| compound | space group | case | functional | remark | result |
|---|---|---|---|---|---|
| rhombohedral Co₄La₃ | R3̄m, No. 166 | (101̄10) surface | ML-PBEsol | - | surface energy per unit area 0.9 J/m2 |
| a-In₂₆Si₂₈Se₄₆ | - | - | ML-r2SCAN+rVV10 | a learned potential made the glass | formation energy -0.3 eV per atom |
| trigonal ZrLiRbF₆ | P3̄1c, No. 163 | - | ML-r²SCAN | - | rigidity modulus 12 GPa |
| LiNd2Zn4P13 | P21 | (100) surface | ML-r²SCAN | 4f levels left out | ionization potential 4.6 eV |
| trigonal Fe₃Ca₄Ti₂ | P3̄m1, No. 164 | - | ML-r²SCAN | - | bulk modulus 33 GPa |
| PdSb₂ on an InAlAs₂(001) substrate | - | - | ML-r2SCAN with HSE06 band edges | this method failed a lab check | Schottky barrier to the conduction band 0.8 eV |
| Si on amorphous HfSiO4 | - | - | ML-r²SCAN | a learned potential made the glass | work of adhesion Wad for rigid separation 1.4 J/m2 |
| monoclinic CeCsP₂S₆ | P2₁/c, No. 14 | T = 300 K | ML-r2SCAN+rVV10 | - | lattice contribution to thermal conductivity in the isotopically pure limit 0.8 W/m-K |
| NdCuOTe | P4/nmm | (100) surface | ML-r²SCAN | 4f levels left out | ionization potential 3.6 eV |
| monoclinic Au₄O₅Br₂ | P2₁, No. 4 | - | ML-r²SCAN | - | electron band mass 1.5 mₑ |
| AgNbO₃–KTaO₃ heterointerface on a (001) Ba₀.₅Pb₀.₅TiO₃ substrate | - | - | an ML model of a dielectric-dependent hybrid with spin–orbit coupling | this method failed a lab check | band offset VBM(AgNbO₃) − VBM(KTaO₃) 0.9 eV |
| a-La₂₈Sb₁₉Se₅₃ | - | - | ML-r²SCAN | a learned potential made the glass | low-frequency dielectric constant 27 |
| ErPt₂ on a c-BN(110) substrate | - | - | ML-r2SCAN with HSE06 band edges | this method failed a lab check; 4f levels left out | Schottky barrier to the conduction band 2.6 eV |
| a-(GeO₂)₀.₆₂₇(B₂O₃)₀.₂₀₅(WO₃)₀.₁₆₉ | - | - | ML-r2SCAN+rVV10 | a learned potential made the glass | Young's modulus of elasticity 36 GPa |
| InAl3As4 | P-43m | As on In's site, in the growth that favours it most | ML-r2SCAN+rVV10 with HSE06 band edges | further charges may be stable | midgap formation energy 1.4 eV |
| cubic Hg₄Te₃Se | P4̄3m, No. 215 | (100) surface | ML-r²SCAN | - | surface energy per unit area 0.1 J/m2 |
| ScZr2Sb | I-4 | - | ML-r²SCAN | - | enthalpy of formation -0.6 eV per atom |
| triclinic C₁₃H₁₄BN₃O | P1, No. 1 | - | ML-r2SCAN+rVV10 | without LO-TO splitting | highest-frequency Γ mode without LO–TO splitting 3273 cm-1 |
| triclinic CdZnTi₄Ba₄O₁₄ | P1̄, No. 2 | - | ML-r²SCAN | - | enthalpy of formation -3.0 eV per atom |
| tetragonal PuNp₄Se₁₀ | I4/m, No. 87 | - | ML-r²SCAN | - | predicted electronic band gap 0.1 eV |
| tetragonal AlMg₂LiTe₄ | I4̄, No. 82 | Te hopping between interstitial positions, path: the easiest | ML-r2SCAN on a learned potential's paths | - | activation barrier for hopping 0.3 eV |
| Cu₃Au(111)/MgCO₃(101̄4) (calcite type) | - | - | ML-r2SCAN+rVV10 | this method failed a lab check | ideal work of separation 0.5 J/m2 |
| tetragonal Ta₂IrAlO₈ | P4̄2₁m, No. 113 | (101) surface | ML-r²SCAN | - | DFT-r2SCAN OOH adsorption energy 2.6 eV |
| Nb5Mo4Mn | P4/mmm | - | ML-r²SCAN | - | enthalpy of formation -0.1 eV per atom |